Machine-learning estimates, not calculations

We ran ML-estimated r²SCAN+rVV10 on hexagonal MnSb(10$\bar{1}$0) on orthorhombic LaLuO$_3$(100) (remark: this method failed a lab check: work of separation) and found that its interface separation energy is 1.2 J/m2.

We ran ML-estimated r²SCAN+rVV10 on cubic AuZn(111) on cubic Pd$_{13}$Te$_3$(111) and found that its interface separation energy is 3.3 J/m2.

When hexagonal Ti(10$\bar{1}$1) on cubic SrPd$_2$(100) is calculated with ML-estimated r²SCAN+rVV10, the interface separation energy is 3.4 J/m2.

We ran ML-estimated r²SCAN+rVV10 on Pnma SrCaGe(100) on Pnma PbBr2(100) and found that its interface separation energy is 1.1 J/m2.

We ran ML-estimated r²SCAN+rVV10 on cubic LuS(100) on Mn5Si3-type Ti$_5$Si$_3$(0001) and found that its interface separation energy is 2 J/m2.

We ran ML-estimated r²SCAN+rVV10 on half-Heusler YNiSb(110) on t-HfO$_2$(100) and found that its interface separation energy is 1.6 J/m2.

We ran ML-estimated r²SCAN+rVV10 on I4/mmm In(101) on P63/mmc Ti3Al(10-10) and found that its interface separation energy is 2.7 J/m2.

We ran ML-estimated r²SCAN+rVV10 on β-Ta$_2$N(0001) on β-DyH$_2$(111) and found that its interface separation energy is 2.6 J/m2.

When tetragonal Ir$_3$Si(110) on tetragonal Cr$_5$B$_3$(001) is calculated with ML-estimated r²SCAN+rVV10, the interface separation energy is 6.8 J/m2.

When Pm-3m LaPd3(100) on Fm-3m Au(100) is calculated with ML-estimated r²SCAN+rVV10, the interface separation energy is 3.4 J/m2.

When tetragonal Ni$_3$P(110) on orthorhombic AuSn$_4$(010) is calculated with ML-estimated r²SCAN+rVV10, the interface separation energy is 1.6 J/m2.

When CuAu-type NbIr(101) on SiO$_2$(101) (I$\bar{4}$2d) is calculated with ML-estimated r²SCAN+rVV10 (remark: this method failed a lab check: work of separation), the interface separation energy is 2.8 J/m2.

When body-centered cubic W(111) on hexagonal Sc$_2$O$_2$S(0001) is calculated with ML-estimated r²SCAN+rVV10 (remark: this method failed a lab check: work of separation), the interface separation energy is 1.5 J/m2.

We ran ML-estimated r²SCAN+rVV10 on D8m W$_5$Si$_3$(100) on SiO$_2$(001) (I$\bar{4}$2d) (remark: this method failed a lab check: work of separation) and found that its interface separation energy is 2.2 J/m2.

We ran ML-estimated r²SCAN+rVV10 on Pmmn Cu3Al(021) on Fm-3m NdS(100) and found that its interface separation energy is 1.7 J/m2.

When A15 Cr$_3$Si(110) on cubic SnF$_3$(110) is calculated with ML-estimated r²SCAN+rVV10 (remark: this method failed a lab check: work of separation), the interface separation energy is 2.8 J/m2.

When TiSi$_2$(111) (Fddd) on mullite-type Bi$_2$Al$_4$O$_9$(010) is calculated with ML-estimated r²SCAN+rVV10 (remark: this method failed a lab check: work of separation), the interface separation energy is 0.7 J/m2.

When 1T-PtTe$_2$(0001) on rhombohedral RbHoSe$_2$(11$\bar{2}$0) is calculated with ML-estimated r²SCAN+rVV10 (remark: this method failed a lab check: work of separation), the interface separation energy is 0.4 J/m2.

When orthorhombic Cu$_3$Sn(100) on ε-ZnO$_2$H$_2$(010) is calculated with ML-estimated r²SCAN+rVV10 (remark: this method failed a lab check: work of separation), the interface separation energy is 1.1 J/m2.

We ran ML-estimated r²SCAN+rVV10 on tetragonal MoSi$_2$(001) on cubic CaS(100) (remark: this method failed a lab check: work of separation) and found that its interface separation energy is 0.7 J/m2.

When Fm-3m ZrC(100) on Fm-3m LiBr(100) is calculated with ML-estimated r²SCAN+rVV10 (remark: this method failed a lab check: work of separation), the interface separation energy is 0.4 J/m2.

We ran ML-estimated r²SCAN+rVV10 on orthorhombic P$_2$O$_5$(100) on zinc-blende BN(110) and found that its interface separation energy is 0.6 J/m2.

When tetragonal RbAlF$_4$(001) on rhombohedral SnSb$_2$Te$_4$(0001) is calculated with ML-estimated r²SCAN+rVV10, the interface separation energy is 0.1 J/m2.

We ran ML-estimated r²SCAN+rVV10 on hexagonal NbSe$_2$(0001) on trigonal AgScSe$_2$(10$\bar{1}$2) (remark: this method failed a lab check: work of separation) and found that its interface separation energy is 0.4 J/m2.